Q: What does ML-r²SCAN give for PuRb2ScSe4 (space group C2/c, #15)?
A: The r2SCAN gap without SOC is 0.82 eV.

Task: estimate the ML-r²SCAN result for NaSr2ScGa2F14 (space group I41/amd).
Answer: r2SCAN gap without SOC 7.25 eV

Q: What does ML-r²SCAN give for H8RhC12F7 (space group P1, #1)?
A: The r2SCAN gap without SOC is 2.73 eV.

Task: estimate the ML-r²SCAN result for BaS4SiZn (space group Fdd2, #43).
Answer: r2SCAN gap without SOC 3.61 eV

Q: What does ML-r²SCAN give for ILuO6Sr (space group P-31c, #163)?
A: The r2SCAN gap without SOC is 3.29 eV.

Q: What does ML-r²SCAN give for Al2GeS6Sr (space group C2/c, #15)?
A: The r2SCAN gap without SOC is 2.52 eV.

Q: What does ML-r²SCAN give for Al2CaO4 (space group P21/m, #11)?
A: The r2SCAN gap without SOC is 5.80 eV.

Q: What does ML-r²SCAN give for Cs4Mg3ZnAg4Se2S6 (space group P1)?
A: The r2SCAN gap without SOC is 2.26 eV.